Values estimated by a neural network for real and hypothetical materials (not simulated directly).

Mg2Zn4Ni5Pt5 (space group C2/m) by ML-DFT-r2SCAN → shear modulus 65 GPa